Estimated by a model fitted to DFT

When β-Co (100) deposited on MgWO₄ (110) is calculated with estimated r2SCAN+rVV10 (remark: this method failed a lab check: work of separation), the interfacial work of separation is 1 J/m2.
We ran estimated r2SCAN+rVV10 on I4/mcm TiSb2(112) on Imm2 Cu2GeTe3(121) and found that its interfacial work of separation is 1.1 J/m2.
When NbP (101) deposited on Cu₂ZnSiS₄ (110) is calculated with estimated r2SCAN+rVV10 (remark: this method failed a lab check: work of separation), the interfacial work of separation is 0.8 J/m2.
When PbTe (100) deposited on BiGaO₃ (100) is calculated with estimated r2SCAN+rVV10, the interfacial work of separation is 0.5 J/m2.
We ran estimated r2SCAN+rVV10 on Cu₂ZnSiTe₄ (110) deposited on LaLuO₃ (100) and found that its interfacial work of separation is 0.8 J/m2.
When hexagonal La (0001) deposited on NaCl (100) is calculated with estimated r2SCAN+rVV10 (remark: this method failed a lab check: work of separation), the interfacial work of separation is 0.3 J/m2.
When Rh₂P (111) deposited on Rb₂Te (111) is calculated with estimated r2SCAN+rVV10 (remark: this method failed a lab check: work of separation), the interfacial work of separation is 0.6 J/m2.
We ran estimated r2SCAN+rVV10 on Pm-3m TmTl(110) on R-3c LaAlO3(11-20) (remark: this method failed a lab check: work of separation) and found that its interfacial work of separation is 2 J/m2.
We ran estimated r2SCAN+rVV10 on Zr₅Te₄ (110) deposited on ScSi (001) and found that its interfacial work of separation is 1.3 J/m2.
We ran estimated r2SCAN+rVV10 on Nb₂GaC (0001) deposited on SrPd₅ (101̄0) and found that its interfacial work of separation is 4.8 J/m2.
We ran estimated r2SCAN+rVV10 on CoSi₂ (110) with a Pd (111) overlayer (remark: this method has passed no lab check, and failed one on pairs that react) and found that its interfacial work of separation is 4.2 J/m2.
When Zn (0001) deposited on A15 W (100) is calculated with estimated r2SCAN+rVV10, the interfacial work of separation is 3.5 J/m2.